Approximate values from a learned model for real and hypothetical materials (not first-principles results)

[ML-r2SCAN meta-GGA] PrMnSbO [#129]: hole effective mass m_p* = 0.5 mₑ
[ML-r²SCAN+U] SeMn2O5 [Pbam]: hole effective mass m_p* = 4 mₑ
[ML-r2SCAN meta-GGA] Pb3Si2O7 [#167]: hole effective mass m_p* = 2.6 mₑ
[ML-r²SCAN+rVV10] Ca3AsP [#62]: hole effective mass m_p* = 0.9 mₑ
[ML-r2SCAN meta-GGA] Na3AgF4 [I4/mmm]: hole effective mass m_p* = 1.9 mₑ
[ML-r²SCAN+U] Ni2TaV3(PO4)6 [#1]: hole effective mass m_p* = 29 mₑ
[ML-r2SCAN meta-GGA] Na2Si(PO4)2 [#147]: hole effective mass m_p* = 6 mₑ
[ML-r²SCAN+rVV10] K3Ca2F2Br5 [I4/mmm]: hole effective mass m_p* = 4 mₑ